Properties predicted by machine learning for materials that may not exist.

Calculations on 2L-VCl2 with ML-r2SCAN+rVV10 (remark: this method failed a lab check) yield a W_sep of 0.203 J/m^2.

Calculations on 2L-CaTe2 with ML-r2SCAN+rVV10 (remark: this method failed a lab check) yield a W_sep of 0.319 J/m^2.

Calculations on 2L-In2SeTe with ML-r2SCAN+rVV10 (remark: this method failed a lab check) yield a W_sep of 0.248 J/m^2.

Calculations on bilayer PbBi2Se4 with ML-r2SCAN+rVV10 (remark: this method failed a lab check) yield a W_sep of 0.294 J/m^2.

With ML-r2SCAN+rVV10, we obtain for 2L-Li2Hf(OH)6 (remark: this method failed a lab check) a W_sep of 0.504 J/m^2.

Calculations on 2L-LuInP2Se6 with ML-r2SCAN+rVV10 (remark: this method failed a lab check) yield a W_sep of 0.255 J/m^2.

With ML-r2SCAN+rVV10, we obtain for bilayer Zr2PTe2 (remark: this method failed a lab check) a W_sep of 0.361 J/m^2.

With ML-r2SCAN+rVV10, we obtain for 2L-RbCSeO3F3 (remark: this method failed a lab check) a W_sep of 0.165 J/m^2.

Calculations on 2L-SiP with ML-r2SCAN+rVV10 (remark: this method failed a lab check) yield a W_sep of 0.255 J/m^2.

With ML-r2SCAN+rVV10, we obtain for 2L-PdS2 (remark: this method failed a lab check) a W_sep of 0.400 J/m^2.

Calculations on 2L-AgC2P2H2S2Cl with ML-r2SCAN+rVV10 (remark: this method failed a lab check) yield a W_sep of 0.275 J/m^2.

With ML-r2SCAN+rVV10, we obtain for bilayer SiMnSe (remark: this method failed a lab check) a W_sep of 0.353 J/m^2.

With ML-r2SCAN+rVV10, we obtain for 2L-PbF4 (remark: this method failed a lab check) a W_sep of 0.437 J/m^2.

With ML-r2SCAN+rVV10, we obtain for bilayer VIrTe4 (remark: this method failed a lab check) a W_sep of 0.413 J/m^2.

Calculations on bilayer Ti2AsSe2 with ML-r2SCAN+rVV10 (remark: this method failed a lab check) yield a W_sep of 0.373 J/m^2.

With ML-r2SCAN+rVV10, we obtain for 2L-SnBrTe4 (remark: this method failed a lab check) a W_sep of 0.336 J/m^2.

Calculations on 2L-V2AgS4 with ML-r2SCAN+rVV10 (remark: this method failed a lab check) yield a W_sep of 0.438 J/m^2.

Calculations on 2L-TaPd2S2 with ML-r2SCAN+rVV10 (remark: this method failed a lab check) yield a W_sep of 0.409 J/m^2.

Calculations on bilayer GeAsSe with ML-r2SCAN+rVV10 (remark: this method failed a lab check) yield a W_sep of 0.272 J/m^2.

Calculations on bilayer TaO2Cl with ML-r2SCAN+rVV10 (remark: this method failed a lab check) yield a W_sep of 0.280 J/m^2.

Calculations on 2L-CdTe with ML-r2SCAN+rVV10 (remark: this method failed a lab check) yield a W_sep of 0.273 J/m^2.

With ML-r2SCAN+rVV10, we obtain for 2L-TaTcSe4 (remark: this method failed a lab check) a W_sep of 0.349 J/m^2.

With ML-r2SCAN+rVV10, we obtain for 2L-Mo6NiTe6 (remark: this method failed a lab check) a W_sep of 0.348 J/m^2.

With ML-r2SCAN+rVV10, we obtain for 2L-NiSbS3 (remark: this method failed a lab check) a W_sep of 0.366 J/m^2.

Calculations on bilayer Nb2S3 with ML-r2SCAN+rVV10 (remark: this method failed a lab check) yield a W_sep of 0.379 J/m^2.

Calculations on 2L-AuBr3 with ML-r2SCAN+rVV10 (remark: this method failed a lab check) yield a W_sep of 0.226 J/m^2.

Calculations on 2L-Nb3MnSe8 with ML-r2SCAN+rVV10 (remark: this method failed a lab check) yield a W_sep of 0.354 J/m^2.

With ML-r2SCAN+rVV10, we obtain for bilayer NbGeTe (remark: this method failed a lab check) a W_sep of 0.412 J/m^2.

With ML-r2SCAN+rVV10, we obtain for 2L-ThTe3 (remark: this method failed a lab check) a W_sep of 0.294 J/m^2.

Calculations on bilayer CaHI with ML-r2SCAN+rVV10 (remark: this method failed a lab check) yield a W_sep of 0.229 J/m^2.

With ML-r2SCAN+rVV10, we obtain for 2L-KC2H3O3 (remark: this method failed a lab check) a W_sep of 0.223 J/m^2.

With ML-r2SCAN+rVV10, we obtain for 2L-VTe3 (remark: this method failed a lab check) a W_sep of 0.378 J/m^2.